Im-3m Na(100) on P-4m2 InGaSb2(001) [zincblende (100)]
functional: ML-r2SCAN+rVV10
remark: this method failed a lab check
interfacial work of separation: 1.08 J m⁻²

Zr₂InN (0001) grown on Pt₅Se₄ (001)
functional: ML-r2SCAN+rVV10
remark: this method failed a lab check
interfacial work of separation: 3.40 J m⁻²

P63/mmc Sm(0001) on Amm2 BaTiO3(010), fit 3
functional: ML-r2SCAN+rVV10
remark: this method failed a lab check
interfacial work of separation: 2.22 J m⁻²

CaMg₂Bi₂ (101̄1) grown on AlGa₃N₄ (010) [wurtzite (11-20)]
functional: ML-r2SCAN+rVV10
remark: this method failed a lab check
interfacial work of separation: 1.05 J m⁻²

AlSb (110) grown on cubic SrZrO₃ (100)
functional: ML-r2SCAN+rVV10
remark: this method failed a lab check
interfacial work of separation: 0.97 J m⁻²

Zr₅Ge₃ (101̄0) grown on AlGaAs₂ (100) [zincblende (110)]
functional: ML-r2SCAN+rVV10
remark: this method failed a lab check
interfacial work of separation: 2.52 J m⁻²

Mg (0001) grown on CuGaSe₂ (101), coincidence cell 2
functional: ML-r2SCAN+rVV10
remark: this method failed a lab check
interfacial work of separation: 0.96 J m⁻²

SnS₂ (0001) grown on BiGaO₃ (001)
functional: ML-r2SCAN+rVV10
remark: this method failed a lab check
interfacial work of separation: 0.29 J m⁻²

Cu₂GeTe₃ (121) grown on ZrSi₂ (021)
functional: ML-r2SCAN+rVV10
remark: this method failed a lab check
interfacial work of separation: 1.33 J m⁻²

AlAs (111)A grown on PbBr₂ (001)
functional: ML-r2SCAN+rVV10
remark: this method failed a lab check
interfacial work of separation: 0.71 J m⁻²

Fm-3m Ag(110) on Pnma PrScO3(100), fit 2
functional: ML-r2SCAN+rVV10
remark: this method failed a lab check
interfacial work of separation: 1.00 J m⁻²

BeSe (110) grown on Li₃Sb (100)
functional: ML-r2SCAN+rVV10
remark: this method failed a lab check
interfacial work of separation: 0.48 J m⁻²

LuPd (100) grown on Ba₂SnO₄ (001)
functional: ML-r2SCAN+rVV10
remark: this method failed a lab check
interfacial work of separation: 1.28 J m⁻²

tetragonal MoO₂ (100) grown on FeSi₂ (201)
functional: ML-r2SCAN+rVV10
remark: this method failed a lab check
interfacial work of separation: 1.84 J m⁻²

Cu₂O (111) grown on SiO₂ (100) (P4₃2₁2)
functional: ML-r2SCAN+rVV10
remark: this method failed a lab check
interfacial work of separation: 2.34 J m⁻²

CoPt (101) grown on SrS₂ (100)
functional: ML-r2SCAN+rVV10
remark: this method failed a lab check
interfacial work of separation: 1.81 J m⁻²

NbPd₃ (101) grown on hexagonal MoS₂ (0001), coincidence cell 2
functional: ML-r2SCAN+rVV10
remark: this method failed a lab check
interfacial work of separation: 1.77 J m⁻²

InGa₃N₄ (010) [wurtzite (11-20)] grown on Ir₄Si₅ (001)
functional: ML-r2SCAN+rVV10
remark: this method failed a lab check
interfacial work of separation: 2.83 J m⁻²

Nb₅Ge₃ (110) grown on Cr₂AlC (0001)
functional: ML-r2SCAN+rVV10
remark: this method failed a lab check
interfacial work of separation: 4.79 J m⁻²

Bi₂MgO₆ (101) grown on cubic C (100)
functional: ML-r2SCAN+rVV10
remark: this method failed a lab check
interfacial work of separation: 3.63 J m⁻²

Fm-3m NdS(100) on I4/mmm Ba4Sb2O(001)
functional: ML-r2SCAN+rVV10
remark: this method failed a lab check
interfacial work of separation: 0.63 J m⁻²

P63/mmc InGaO3(0001) on P4/mcc TaTe4(110)
functional: ML-r2SCAN+rVV10
remark: this method failed a lab check
interfacial work of separation: 0.42 J m⁻²

cubic PbTiO₃ (100) grown on TiAl₃ (001)
functional: ML-r2SCAN+rVV10
remark: this method failed a lab check
interfacial work of separation: 2.84 J m⁻²

P4/nmm ZrS(001) on I41md NbP(001)
functional: ML-r2SCAN+rVV10
remark: this method failed a lab check
interfacial work of separation: 2.51 J m⁻²

cubic C (111) grown on NaF (100)
functional: ML-r2SCAN+rVV10
remark: this method failed a lab check
interfacial work of separation: 0.32 J m⁻²

F-43m ZnTe(110) on R-3m Sb2Te3(0001)
functional: ML-r2SCAN+rVV10
remark: this method failed a lab check
interfacial work of separation: 0.23 J m⁻²

CaMg₂As₂ (101̄1) grown on Zr₅Si₃ (101̄0)
functional: ML-r2SCAN+rVV10
remark: this method failed a lab check
interfacial work of separation: 1.82 J m⁻²

Pnma SrSnO3(001) on P63/mmc Al5C3N(0001)
functional: ML-r2SCAN+rVV10
remark: this method failed a lab check
interfacial work of separation: 1.41 J m⁻²

Pm-3m ErMg(110) on Pnma MoO3(100)
functional: ML-r2SCAN+rVV10
remark: this method failed a lab check
interfacial work of separation: 4.86 J m⁻²

I4/mmm Bi2O2Se(112) on Pnnm Zr2Se(010)
functional: ML-r2SCAN+rVV10
remark: this method failed a lab check
interfacial work of separation: 2.73 J m⁻²

MoC (101̄0) grown on Hf (0001)
functional: ML-r2SCAN+rVV10
remark: this method failed a lab check
interfacial work of separation: 5.93 J m⁻²

CuS (0001) grown on BaCu₄S₃ (010)
functional: ML-r2SCAN+rVV10
remark: this method failed a lab check
interfacial work of separation: 1.06 J m⁻²